Machine-learning estimates, not calculations

- Ni3Si(100) covered by ZrRu(110): surrogate r²SCAN+rVV10 interfacial work of separation 4.66 J m-2